Surrogate-model predictions for materials that may not exist (not simulated directly):

With an ML model of a learned potential, we obtain for amorphous Si43Al35Sc22 oxide a density ρ of 2.72 g/cc.